{"compound": "RbCaYBr6(11-24) surface", "space_group": "No. 163", "method": "ML-r²SCAN+rVV10", "ionization energy [eV]": 7.1}
{"compound": "Nd4Mg8Be2VSn2O21(111) surface", "space_group": "No. 73", "method": "ML-DFT (r2SCAN)", "remark": "4f levels left out", "ionization energy [eV]": 2.9}
{"compound": "Zn2PtO4(100) surface", "space_group": "No. 1", "method": "ML-r²SCAN+rVV10", "ionization energy [eV]": 5.6}
{"compound": "YAg3PdO4(131) surface", "space_group": "No. 12", "method": "ML-DFT (r2SCAN)", "ionization energy [eV]": 5.0}